Estimated by a model fitted to DFT

Q: What does ML-estimated hybrid DFT (HSE06) give for C on Hf's site next to Si on Hf's site in monoclinic HfO2 in P21/c?
A: The binding energy (positive if they attract) (C_Hf(+1) + Si_Hf(+1) → C_Hf–Si_Hf(+2)) is 1.21 eV.

Q: What does surrogate hybrid DFT (HSE06) give for the Cl_i–Y_Ga center in zinc blende GaAs in F-43m, No. 216 (remark: shallow levels aren't counted)?
A: The transition level above valence band (+1/-1) is 0.71 eV.

Q: What does ML-estimated hybrid DFT (HSE06) give for the Ni_i–C_N center in wurtzite GaN in P63mc, No. 186?
A: The binding energy (positive if they attract) (C_N(-1) + Ni_i(0) → C_N–Ni_i(-1)) is 0.38 eV.

Q: What does ML-estimated hybrid DFT (HSE06) give for the Li_i–Mo_Ga center in monoclinic Ga2O3 (remark: shallow levels aren't counted)?
A: The transition level above valence band (+3/+2) is 1.7 eV.